Approximate values from a learned model for known or invented materials (not first-principles results):

We ran ML-r2SCAN+rVV10 on Ag5BiSe6 (C2/m) and found that its maximum plasma energy ħω_p is 3.56 eV.

We ran ML-r2SCAN on the (010) facet of AsDyO4 (P-1) and found that its energy of occupied surface states above the valence band maximum is 0.298 eV.

When BrFr2I5Zr (I4mm) is calculated with ML-r2SCAN+rVV10, the effective hole mass parallel to the ab plane is 0.98 mₑ.

When BiRb2Te4Y (P-1) is calculated with ML-r2SCAN shifted to the HSE06 gap + spin-orbit coupling, the refractive index in the long-wavelength limit is 2.95.

We ran ML-r2SCAN on TiZr3Sb2 (P-6m2) and found that its maximum phonon wavenumber is 267 cm⁻¹.

We ran ML-r2SCAN on AsCl2O2Sb (P2/c) and found that its estimated direct band gap with SOC is 3.86 eV.

We ran ML-r2SCAN on O3Sb2 (R-3) and found that its elastic modulus (E) is 34.5 GPa.

When La3ZrAl8 (P3m1) is calculated with ML-r2SCAN, the interband contribution to ε2 at 1.25 eV is 37.6.

When Co3Ge4Sb8 (P3m1) is calculated with ML-r2SCAN, the DOS(EF) is 0.258 per eV per atom.

When In2Pd6Sb (P-62m) is calculated with ML-r2SCAN, the interband contribution to ε2 at 1.25 eV is 17.7.

When NiO6Si2Zn (C2/c) is calculated with ML-r2SCAN, the largest atomic magnetic moment is 1.71 μB.

When Fe2Ir2Ni (Immm) is calculated with ML-r2SCAN, the interband contribution to ε2 at 1 eV is 53.3.